* Li$_{2}$TeO$_{4}$ (lithium tellurate) (P2$_{1}$/c), (1 0 -2) surface plane, from the bulk band edges: ML-HSE06 ionization potential 8.09 eV
* Ba$_{3}$TaP$_{3}$O (Pnma), (0 0 1) surface plane, from the bulk band edges: ML-r²SCAN+rVV10 ionization potential 3.33 eV